# Surrogate-model predictions for possibly hypothetical materials

Calculations on In6SiGe2Rh3Au6 [P3m1] with ML-DFT (r2SCAN) yield a formation enthalpy of -0.28 eV/atom.